| crystal | theory | remark | work of separation [J/m²] |
|---|---|---|---|
| two-layer Zr$_5$P$_2$Te$_4$ | ML-r²SCAN+rVV10 | this method failed a lab check | 0.381 |
| bilayer IrSe2 | ML-r²SCAN+rVV10 | this method failed a lab check | 0.612 |